Rough figures, taken from calculations and perturbed at random

| Crystal | Space group | System | Method | Remark | Result |
|---|---|---|---|---|---|
| β-Ga2O3 | C2/m | nearest-neighbour pair of N substituting for O and S substituting for O | approximate HSE06 | - | binding energy with the Fermi level at mid-gap 1.31 eV |
| monoclinic HfO2 | - | Si-on-Hf substitution as a nearest neighbour of Lu at a site normally held by Hf | approximate HSE06 | - | fixed-charge binding energy (q = 0) 0.59 eV |
| baddeleyite (ZrO2) | - | substitutional C on the O sublattice next to an Y_Zr substitution | approximate HSE06 | C_O–Y_Zr(+5) may not be converged; C_O(+6) may not be converged | stabilization energy of the pair in C_O(+6) + Y_Zr(-1) → C_O–Y_Zr(+5) 1.37 eV |
| zinc-blende GaAs | F-43m | Te_As-Te_As pair | approximate HSE06 | - | binding energy (positive if they attract) (Te_As(+1) + Te_As(+1) → Te_As–Te_As(+2)) -0.18 eV |
| α-Al2O3 | - | nearest-neighbour configuration of N at a site normally held by O and Cl substituting for O | approximate HSE06 | Cl_O–N_O(+4) may not be converged; the host may rearrange around Cl_O–N_O(+4) | complex binding energy, Cl_O(+1) + N_O(+3) → Cl_O–N_O(+4) -0.73 eV |
| wurtzite GaN | - | F at an interstitial site and the Sn_Ga substitutional defect side by side | approximate HSE06 | F_i can rearrange into a lower defect | binding energy of the pair in charge state +1 0.36 eV |
| 3C-SiC | - | complex of substitutional N on the C sublattice and a C vacancy | approximate HSE06 | - | energy gain upon N_C(+1) + v_C(0) → N_C–v_C(+1) 0.23 eV |
| low quartz (SiO2) | - | aluminum atom occupying a silicon site next to substitutional sulfur on the oxygen sublattice | approximate HSE06 | Al_Si–S_O(+3) may not be converged; S_O(+2) may not be converged; the host may rearrange around S_O(+2) | binding energy (positive if they attract) (Fermi level at the valence band's top) 4.37 eV |